Estimates only: a machine-learned model predicted what each named method would give, and no value below is a calculation or measurement. Some random noise has been added.

For the total neutral-cluster binding energy for the dopant-decorated vacancy Ga2Bi2V in diamond cubic Si (Fd-3m), the ML-HSE06 value is 6.7 eV.
For a system consisting of the Ni-Si pair (Niᵢ–Si_{As}) in zinc-blende GaAs (F4̄3m), the ML-HSE06 binding energy (positive if they attract) (between neutral defects) is 1.22 eV.
For the binding energy (positive if they attract) (between neutral defects) of the B_Ge-Sr_Si associate in zinc-blende SiGe (alloy with ordered site occupancy), ML-HSE06 yields 0.59 eV.
For the Cu(111)/In2O3(01-12) (corundum type) stack with 0.81 ML of Mn between the layers (remark: this method failed a lab check: a work of adhesion's change between two substrates), the ML-r2SCAN+rVV10 separation energy per unit area (after relaxation, impurity kept on the side that minimizes the energy) is about 2.30 J/m2.
According to ML-r2SCAN, the segregation energy (final minus initial energy as the dopant leaves the semiconductor interior for the best interface site) for the Ti2Cu3/Si(110) heterointerface hosting the S_i defect (remark: an idealized interface) equals -2.85 eV.
If you need the association energy (> 0 is attractive) for neutral defects for a substitutional Sb impurity at the Zn site next to a substitutional Sb impurity at the Zn site in cubic ZnTe, ML-HSE06 gives about 0.8 eV.
We report the ML-HSE06 stepwise interstitial binding energy for the dopant-decorated vacancy Mg4V in diamond cubic Si (Fd-3m) with an extra Sc atom between lattice sites attached (remark: all defects neutral) as 2.32 eV.
When Ag(001) in contact with TiSi2(111) (C49 type) across an interface containing an amount of F equivalent to 0.31 ML (remark: not checked against measurements) is treated with ML-r2SCAN, the relaxed separation work (lower of the values for leaving the impurity on the film or on the substrate) is 0.98 J/m2.
